Task: estimate the ML-HSE06 hybrid DFT result for MnIn2SiO6 (R3, No. 146).
Answer: predicted energy gap including spin-orbit interaction 2.41 eV

Q: What does ML-HSE06 hybrid DFT give for KLa2TaO6 (C2/m, No. 12)?
A: The predicted smallest direct gap is 5.60 eV.

Task: estimate the ML-r²SCAN+rVV10 result for Ba2Pd4GaBi3 (P-4m2, No. 115).
Answer: interband contribution to ε2 at 3 eV 7.07

Task: estimate the ML-r²SCAN+rVV10 result for the In(101)–V-terminated V3Si(001) (A15 structure) interface.
Answer: interfacial distance 1.88 Å

Q: What does ML-r2SCAN meta-GGA give for La4Hf3Mg2Mn2Rh (Pbam)?
A: The unscreened Drude plasma energy is 2.05 eV.

Q: What does ML-r²SCAN+rVV10 give for Y2Sn3Te2S4 (P3m1, No. 156)?
A: The predicted energy gap including spin-orbit interaction is 0.59 eV.

Q: What does ML-r2SCAN meta-GGA give for melt-quenched amorphous Fe–Co–Y (59 at.% Fe, 31 at.% Co and 10 at.% Y) (remark: a learned potential made the glass)?
A: The average number of nearest neighbors per atom is 12.5.

Task: estimate the ML-r²SCAN+rVV10 and r²SCAN result for C16H16O5 (P2_1, No. 4).
Answer: e⁻ polaron eff. mass 8.8 m₀

Task: estimate the ML-r2SCAN meta-GGA result for Ca3RhMg (Fmmm).
Answer: interband contribution to ε2 at 1 eV 24.9

Q: What does ML-HSE06 hybrid DFT give for Na3Ca4(AsO4)3(TeO3) (P63)?
A: The predicted energy gap including spin-orbit interaction is 5.49 eV.

Task: estimate the ML-r2SCAN meta-GGA result for Sr5Zn5Co2Pt5Au3 (P2/m, No. 10).
Answer: average imaginary part of the interband relative permittivity (800–2500 nm) 35.0

Task: estimate the ML-r2SCAN meta-GGA result for Sn3AuZn8 (I4/mmm, No. 139).
Answer: predicted energy gap including spin-orbit interaction 0.00 eV

Task: estimate the ML-r2SCAN meta-GGA result for MgSi2 (P6_3/mmc, No. 194).
Answer: universal elastic anisotropy index 1.38

Q: What does ML-r²SCAN shifted to the HSE06 gap give for Cs2ScFeC4O12 (C2/c, No. 15)?
A: The birefringence (λ = 589 nm) is 0.109.

Q: What does ML-r2SCAN meta-GGA give for Cr3Sn4Te5O3 (Cm, No. 8)?
A: The E_coh with spin-orbit coupling is 3.52 eV/atom.

Task: estimate the ML-r2SCAN meta-GGA result for Zr2GaP (R3m, No. 160).
Answer: ΔEf with SOC -1.06 eV/atom